Surrogate-model predictions

Fm-3m Ni(110) on P6422 TaSi2(10-11) by ML-predicted r2SCAN+rVV10 -> work of separation 5.01 J/m^2
P63/mmc Nb2AlC(0001) on I4/mmm NbPd3(112) by ML-predicted r2SCAN+rVV10 -> work of separation 4.59 J/m^2
Rb₂PtS₂(001)/Cu₂GeS₃(010) interface by ML-predicted r2SCAN+rVV10 -> work of separation 0.44 J/m^2
LaNi₂(100)/YPt₃(100) interface by ML-predicted r2SCAN+rVV10 -> work of separation 3.77 J/m^2
TaNi₂(112)/MoSi₂(001) interface by ML-predicted r2SCAN+rVV10 -> work of separation 4.97 J/m^2
Fm-3m GdSb(100) on P63/mmc Mg(10-10) by ML-predicted r2SCAN+rVV10 -> work of separation 1.33 J/m^2
PdSb₂(110)/In₂Si₂O₇(110) interface by ML-predicted r2SCAN+rVV10 (remark: this method failed a lab check: work of separation) -> work of separation 0.86 J/m^2
P63/mmc Co(0001) on Pbcn Mo2C(010) by ML-predicted r2SCAN+rVV10 -> work of separation 4.32 J/m^2
LaMg(110)/SrF₂(110) interface by ML-predicted r2SCAN+rVV10 (remark: this method failed a lab check: work of separation) -> work of separation 0.95 J/m^2
SrMnO₃(111)/BeO(0001)A interface by ML-predicted r2SCAN+rVV10 -> work of separation 2.37 J/m^2
WB(001)/CdSnAs₂(100) interface by ML-predicted r2SCAN+rVV10 (remark: this method failed a lab check: work of separation) -> work of separation 1.65 J/m^2
F-43m AgI(110) on F-43m TmNiSb(110) by ML-predicted r2SCAN+rVV10 -> work of separation 1.5 J/m^2
YAg(100)/Nb₅N₆(101̄0) interface by ML-predicted r2SCAN+rVV10 -> work of separation 4.66 J/m^2
Fm-3m Co(110) on I4/mcm Nb5Si3(110) by ML-predicted r2SCAN+rVV10 -> work of separation 4.31 J/m^2
ZrB₂(0001)/Pd₂Si(112̄1) interface by ML-predicted r2SCAN+rVV10 -> work of separation 4.13 J/m^2
NbIr₃(100)/Mo₃Ga(100) interface by ML-predicted r2SCAN+rVV10 -> work of separation 5.03 J/m^2
ScPt(110)/Cu₂GeTe₃(121) interface by ML-predicted r2SCAN+rVV10 -> work of separation 1.74 J/m^2
Cs(110)/Nb₂C(100) interface by ML-predicted r2SCAN+rVV10 -> work of separation 0.76 J/m^2
Bi₂MgO₆(110)/AgInO₂(011̄2) interface by ML-predicted r2SCAN+rVV10 -> work of separation 1.84 J/m^2
Ag(001) deposited on Nb₂O₅(100) by ML-predicted r2SCAN+rVV10 (remark: this method failed a lab check: a work of adhesion's change between two substrates) -> work of separation 0.87 J/m^2
SrGa₄(112)/IrO₂(110) interface by ML-predicted r2SCAN+rVV10 -> work of separation 2.97 J/m^2
V(110)/Mo(110) interface by ML-predicted r2SCAN+rVV10 -> work of separation 5.63 J/m^2
body-centered cubic W(111)/NaI(100) interface by ML-predicted r2SCAN+rVV10 (remark: this method failed a lab check: work of separation) -> work of separation 0.63 J/m^2
ZrPtGe(001)/VB₂(101̄1) interface by ML-predicted r2SCAN+rVV10 -> work of separation 3.04 J/m^2